Properties predicted by machine learning for materials that may not exist.

When B2 Fe1 Ta2 (space group P4/mbm) is calculated with ML-DFT-r2SCAN, the phonon free energy Fph(1000 K) is -229 meV atom⁻¹.

When Au1 Ce3 Co3 Si2 (space group P-62m) is calculated with ML-DFT-r2SCAN, the 450 nm reflectance is 52.5 %.

We ran ML-DFT-r2SCAN on In2(HNbO3)3 (space group P63/m) (at 300 K) and found that its heat-capacity-weighted mean anharmonic linewidth relative to frequency (%) is 4.66.

We ran ML-DFT-r2SCAN on P2 Si1 Zn1 (space group I-42d) and found that its frequency of the highest phonon mode is 514 1/cm.

We ran ML-HSE06 + spin-orbit coupling on the Al₀.₅₆₂₅Ga₀.₄₃₇₅As₀.₆₈₇₅P₀.₃₁₂₅/Zn₀.₀₆₂₅Mg₀.₉₃₇₅S₀.₇₅Se₀.₂₅ heterojunction on Zn₀.₄₃₇₅Cd₀.₅₆₂₅Se(001) and found that its predicted energy gap of Zn₀.₀₆₂₅Mg₀.₉₃₇₅S₀.₇₅Se₀.₂₅ is 3.67 eV.

We ran ML-DFT-HSE06 on Ag1 B1 Se3 (space group C2/m) and found that its predicted direct band gap is 1.08 eV.

When Ag1 Al3 La2 Zn4 (space group P-4m2) is calculated with ML-DFT-r2SCAN, the volumetric mass density is 5.99 g/cc.

When SrLa3Rh8 (space group P3m1) is calculated with ML-DFT-r2SCAN, the ρλ product along the best axis is 15.6 ×10⁻¹⁶ Ω m².